Values estimated by a neural network for possibly hypothetical materials (not simulated directly).

Within ML-r2SCAN+rVV10 shifted to the HSE06 gap, NaPuBr6 [R-3] is found to have a refractive index n (λ = 589 nm) of 2.16.

Within ML-r2SCAN+U shifted to the HSE06 gap, BaLaCuRuO6 [#82] is found to have a refractive index n (λ = 589 nm) of 2.86.

Bi2TiO5 [#62] was studied in ML-r2SCAN shifted to the HSE06 gap, where its refractive index n (λ = 589 nm) equals 2.36.

Ca5Se4S [Immm] was studied in ML-r2SCAN+rVV10 shifted to the HSE06 gap, where its refractive index n (λ = 589 nm) equals 2.33.

Within ML-r2SCAN shifted to the HSE06 gap, NiZnF4 [#88] is found to have a refractive index n (λ = 589 nm) of 1.57.

Within ML-r2SCAN shifted to the HSE06 gap, Ca2BiO2(PO4) [#36] is found to have a refractive index n (λ = 589 nm) of 1.88.

Sb3RbF8 [P1] was studied in ML-r2SCAN shifted to the HSE06 gap, where its refractive index n (λ = 589 nm) equals 1.71.

Sr(HF)2(AsF6)2 [#2] was studied in ML-r2SCAN+rVV10 shifted to the HSE06 gap, where its refractive index n (λ = 589 nm) equals 1.42.

Within ML-r2SCAN+U shifted to the HSE06 gap, MnCuNi3W3Au8S24 [#2] is found to have a refractive index n (λ = 589 nm) of 3.03.

Within ML-r2SCAN+rVV10 shifted to the HSE06 gap, K2PbSnSb2 [P3m1] is found to have a refractive index n (λ = 589 nm) of 4.19.

K2LiBiBr6 [C2/m] was studied in ML-r2SCAN shifted to the HSE06 gap + spin-orbit coupling, where its refractive index n (λ = 589 nm) equals 2.14.

Within ML-r2SCAN+U shifted to the HSE06 gap, CsNiRhF6 [#74] is found to have a refractive index n (λ = 589 nm) of 1.66.